# Approximate values from a learned model for real and hypothetical materials

Calculations on rhombohedral Cd4GeTeI2 (#146) with ML-r2SCAN+rVV10 yield a predicted band gap of 1.18 eV.

With ML-r2SCAN+rVV10 with HSE06 band edges, we obtain for the cubic KBr (100)/tetragonal ZnGa2S4 (100) interface a valence offset (film less substrate) of 1.29 eV.

With ML-DFT-r2SCAN, we obtain for InSiO3 (C2/c) an electronic permittivity by r2SCAN of 3.61.

Calculations on one bismuth and one vanadium atom with their lattice sites swapped in rhombohedral Bi2V4NbTi2O15 (#146) (charge: 0) with ML-r2SCAN+U yield an energy to exchange two nearby atoms of 1.90 eV.